ML estimates (not simulated directly).

ML-r2SCAN+rVV10 predicts that Al0.55Zr0.34Hf0.11O1.725 glass (remark: a learned potential made the glass) has a per-atom formation energy of -3.45 eV atom⁻¹.
ML-r2SCAN+rVV10 predicts that In0.81Sn0.12Ge0.07O1.595 glass (remark: a learned potential made the glass) has a per-atom formation energy of -1.77 eV atom⁻¹.
ML-r2SCAN+rVV10 predicts that Ca0.71Si0.29O1.29 glass (remark: a learned potential made the glass) has a per-atom formation energy of -3.23 eV atom⁻¹.
ML-r²SCAN predicts that amorphous Zr64W28Mo8 (remark: a learned potential made the glass) has a per-atom formation energy of 0.22 eV atom⁻¹.
ML-r2SCAN+rVV10 predicts that Ca0.53Si0.37B0.1OxNy glass (N/(N+O) = 0.58) (remark: a learned potential made the glass) has a per-atom formation energy of -2.06 eV atom⁻¹.
ML-r2SCAN+rVV10 gives B0.34Si0.34Al0.32O1.67 glass (remark: a learned potential made the glass) a per-atom formation energy of -2.86 eV atom⁻¹.
ML-r2SCAN+rVV10 gives Al0.4Ge0.3Zr0.3OxNy glass (N/(N+O) = 0.35) (remark: a learned potential made the glass) a per-atom formation energy of -2.24 eV atom⁻¹.
ML-r2SCAN+rVV10 predicts that Si0.59K0.18Na0.15Ge0.08O1.505 glass (remark: a learned potential made the glass) has a per-atom formation energy of -2.71 eV atom⁻¹.